Formula & Space group & Method & Predicted Eg [eV] \\
\hline
MgGa3Te4 & P63mc & ML-TASK & 1.58 \\